Estimates for ideal, clean interfaces

estimated r2SCAN+rVV10 gives hexagonal NbB$_{2}$ (10-11) on a rhombohedral PdCoO$_{2}$ (01-12) substrate a work of separation of 2.24 J/m².
estimated r2SCAN+rVV10 gives Pt(001) on YF3(010) (β-YF3 structure) (remark: this method failed a lab check: a work of adhesion's change between two substrates) a work of separation of 0.45 J/m².
estimated r2SCAN+rVV10 gives tetragonal NiSi$_{3}$P$_{4}$ (102) on a rhombohedral AlF$_{3}$ (01-12) substrate a work of separation of 0.54 J/m².
estimated r2SCAN+rVV10 gives Ga(010) on HfO2(−111) (baddeleyite structure) (remark: this method failed a lab check: a work of adhesion's change between two substrates) a work of separation of 0.98 J/m².
estimated r2SCAN+rVV10 predicts that Cr (110) on top of Si-terminated RuSi (111) (remark: this method has passed no lab check, and failed one on pairs that react) has a work of separation of 3.78 J/m².
estimated r2SCAN+rVV10 predicts that tetragonal Sr$_{4}$As$_{2}$O (101) on a hexagonal BN (0001) substrate has a work of separation of 0.38 J/m².
estimated r2SCAN+rVV10 predicts that P63/mmc Er(0001) on Fm-3m Au(111) has a work of separation of 3.63 J/m².
estimated r2SCAN+rVV10 gives cubic SrMg (100) on a tetragonal MnO$_{2}$ (100) substrate (remark: this method failed a lab check: work of separation) a work of separation of 3.37 J/m².
estimated r2SCAN+rVV10 gives Ni(111) on TaN-ended Ta2N(10−11) (ε-Fe2N structure) (remark: this method has passed no lab check, and failed one on pairs that react) a work of separation of 3.39 J/m².
estimated r2SCAN+rVV10 gives CsCl-type ThTe (111) on an anti-ThCr2Si2-type Gd$_{2}$BiO$_{2}$ (001) substrate a work of separation of 2.43 J/m².
estimated r2SCAN+rVV10 predicts that Fm-3m Pt(100) on P63mc InN(10-10) (remark: this method failed a lab check: work of separation) has a work of separation of 2.8 J/m².
estimated r2SCAN+rVV10 predicts that orthorhombic SrSn (010) on a cubic LaPb$_{3}$ (110) substrate has a work of separation of 1.06 J/m².
estimated r2SCAN+rVV10 predicts that hexagonal YB$_{2}$ (10-11) on a cubic ScPd$_{3}$ (111) substrate has a work of separation of 3.06 J/m².
estimated r2SCAN+rVV10 predicts that fcc Al (111) on a hexagonal Tm (10-11) substrate has a work of separation of 2.6 J/m².
estimated r2SCAN+rVV10 predicts that hexagonal ScB$_{2}$ (0001) on a zircon-type NbBO$_{4}$ (100) substrate (remark: this method failed a lab check: work of separation) has a work of separation of 3.51 J/m².
estimated r2SCAN+rVV10 predicts that orthorhombic Mo$_{2}$C (010) on a γ-AgI (111)B substrate (remark: this method failed a lab check: work of separation) has a work of separation of 1.8 J/m².
estimated r2SCAN+rVV10 gives monoclinic As$_{2}$S$_{3}$ (010) on an orthorhombic BiInO$_{3}$ (010) substrate a work of separation of 0.55 J/m².
estimated r2SCAN+rVV10 predicts that Fd-3m Si(110) on F-43m TbNiSb(110) has a work of separation of 2.14 J/m².
estimated r2SCAN+rVV10 gives fcc Cu (111) on a hcp Lu (10-10) substrate a work of separation of 3.33 J/m².
estimated r2SCAN+rVV10 gives hexagonal Zn (0001) on an orthorhombic BaB$_{2}$Se$_{6}$ (001) substrate (remark: this method failed a lab check: work of separation) a work of separation of 0.38 J/m².
estimated r2SCAN+rVV10 predicts that cubic ZrMo$_{2}$ (111) on an orthorhombic ScGe (010) substrate has a work of separation of 3.45 J/m².
estimated r2SCAN+rVV10 predicts that P63/mmc NiSb(0001) on P-3m1 CaMg2As2(10-11) (remark: this method failed a lab check: work of separation) has a work of separation of 1.57 J/m².
estimated r2SCAN+rVV10 predicts that P-3m1 AgScSe2(10-10) on F-43m NdPdBi(110) has a work of separation of 1.29 J/m².
estimated r2SCAN+rVV10 predicts that tetragonal TiAl (101) on a cubic AlP (110) substrate (remark: this method failed a lab check: work of separation) has a work of separation of 1.98 J/m².
estimated r2SCAN+rVV10 gives Pm-3m MgAu(111) on Pmmn Cu3Al(100) a work of separation of 2.39 J/m².
estimated r2SCAN+rVV10 gives R-3m Y2C(0001) on P63mc BeO(11-20) (remark: this method failed a lab check: work of separation) a work of separation of 1.1 J/m².
estimated r2SCAN+rVV10 predicts that Imma BaAg2(112) on P63/mmc WSe2(0001) (remark: this method failed a lab check: work of separation) has a work of separation of 0.75 J/m².
estimated r2SCAN+rVV10 predicts that antiperovskite Sr$_{3}$BiN (110) on a cubic CdF$_{2}$ (110) substrate has a work of separation of 1.73 J/m².
estimated r2SCAN+rVV10 gives bcc Cs (110) on a WC-type ZrTe (11-20) substrate a work of separation of 0.55 J/m².
estimated r2SCAN+rVV10 gives kagome CoSn (0001) on a cubic YB$_{12}$ (111) substrate a work of separation of 5.37 J/m².
estimated r2SCAN+rVV10 predicts that cubic C (100) on a TiO$_{2}$ (112) [I4$_{1}$/amd] substrate has a work of separation of 2.85 J/m².
estimated r2SCAN+rVV10 predicts that fcc Ag (111) on a β-KBiS$_{2}$ (11-20) substrate (remark: this method failed a lab check: work of separation) has a work of separation of 0.72 J/m².